Machine-learning estimates for real and hypothetical materials.

We ran ML-r2SCAN+rVV10 on amorphous Zn92Co8 oxynitride with 10% N (remark: a learned potential made the glass) and found that its density is 5.48 g/cm³.

We ran ML-r2SCAN+rVV10 on amorphous germanium-silicon-tellurium (25 at.% Ge, 20 at.% Si and 55 at.% Te) (remark: a learned potential made the glass) and found that its density is 4.82 g/cm³.

We ran ML-r2SCAN+rVV10 on amorphous Hf23.1Y13.1Si2.3O43.7N17.8 (remark: a learned potential made the glass) and found that its density is 7.84 g/cm³.

We ran ML-r2SCAN meta-GGA on amorphous nickel-molybdenum-tantalum (45 at.% Ni, 40 at.% Mo and 15 at.% Ta) (remark: a learned potential made the glass) and found that its density is 11.18 g/cm³.

We ran ML-r2SCAN+rVV10 on amorphous Si12.4Ta9.8Ti9.5O68.3 (remark: a learned potential made the glass) and found that its density is 4.42 g/cm³.

We ran ML-r2SCAN+rVV10 on amorphous Pb69Ga31 oxide (remark: a learned potential made the glass) and found that its density is 7.47 g/cm³.

We ran ML-r2SCAN+rVV10 on amorphous germanium-tellurium-selenium (26 at.% Ge, 70 at.% Te and 4 at.% Se) (remark: a learned potential made the glass) and found that its density is 5.35 g/cm³.

When amorphous Mg77P13Ta10 oxide is calculated with ML-r2SCAN+rVV10 (remark: a learned potential made the glass), the density is 3.85 g/cm³.

We ran ML-r2SCAN meta-GGA on amorphous nickel-tungsten-boron (56 at.% Ni, 26 at.% W and 18 at.% B) (remark: a learned potential made the glass) and found that its density is 12.40 g/cm³.

We ran ML-r2SCAN+rVV10 on amorphous Zn32Zr9.1W2.2O56.7 (remark: a learned potential made the glass) and found that its density is 5.74 g/cm³.

When amorphous Ni76Hf24 oxide is calculated with ML-r2SCAN+rVV10 (remark: a learned potential made the glass), the density is 7.22 g/cm³.

We ran ML-r2SCAN+rVV10 on amorphous Mg30Ca20O50 (remark: a learned potential made the glass) and found that its density is 2.91 g/cm³.

We ran ML-r2SCAN meta-GGA on amorphous nickel-molybdenum-zirconium (78 at.% Ni, 11 at.% Mo and 11 at.% Zr) (remark: a learned potential made the glass) and found that its density is 8.97 g/cm³.

When amorphous Al37Si6.5O32.2N24.3 is calculated with ML-r2SCAN+rVV10 (remark: a learned potential made the glass), the density is 3.08 g/cm³.

We ran ML-r2SCAN+rVV10 on amorphous Hf69Sc31 oxide (remark: a learned potential made the glass) and found that its density is 7.98 g/cm³.

When amorphous Ni17Ta44P18Si21 is calculated with ML-r2SCAN meta-GGA (remark: a learned potential made the glass), the density is 11.36 g/cm³.